Surrogate-model predictions

[surrogate HSE06 hybrid DFT] zircon-type ZrSiO₄, Cᵢ-P_Si associate (remark: shallow levels aren't counted): (+/2+) double donor level below the conduction band = 3.54 eV
[estimated HSE06 hybrid DFT] α-Al2O3 in R-3c, interstitial C next to interstitial Cl (remark: shallow levels aren't counted): (-/0) acceptor level below the conduction band = 3.38 eV
[ML-estimated HSE06 hybrid DFT] hexagonal La2O3 in P-3m1, Ba on La's site next to Zr on La's site (remark: shallow levels aren't counted): (2-/-) double acceptor level below the conduction band = 0.43 eV
[estimated HSE06 hybrid DFT] quartz (SiO₂) in P3₂21, Kᵢ-P_O associate (remark: shallow levels aren't counted): (+/2+) double donor level below the conduction band = 5.94 eV
[estimated HSE06 hybrid DFT] zincblende GaAs in F4̄3m, V_Ga-Sr_Ga associate (remark: shallow levels aren't counted): (3-/2-) triple acceptor level below the conduction band = 0.43 eV
[estimated HSE06 hybrid DFT] diamond cubic Si in Fd-3m, In on Si's site next to Zn on Si's site (remark: shallow levels aren't counted): (-/0) acceptor level below the conduction band = 0.63 eV
[ML-estimated HSE06 hybrid DFT] molybdenite (MoS₂) in P6₃/mmc, N_S-B_Mo associate (remark: shallow levels aren't counted): (3-/2-) triple acceptor level below the conduction band = 0.24 eV
[surrogate HSE06 hybrid DFT] wurtzite ZnO in P63mc, N on O's site next to Sr on Zn's site (remark: shallow levels aren't counted): (0/3+) transition level below the conduction band = 1.97 eV
[ML-HSE06 hybrid DFT] α-quartz GeO2 in P3121, interstitial N next to interstitial vanadium (V, which isn't a vacancy) (remark: shallow levels aren't counted): (+/2+) double donor level below the conduction band = 3.83 eV
[estimated HSE06 hybrid DFT] hexagonal GaN, Fᵢ-P_Ga associate (remark: shallow levels aren't counted): (-/+) transition level below the conduction band = 0.03 eV
[surrogate HSE06 hybrid DFT] monoclinic InGaZnO₄ in P2/m, W_In-Ba_Ga associate, an ordered alloy (remark: shallow levels aren't counted): (0/+) donor level below the conduction band = 0.06 eV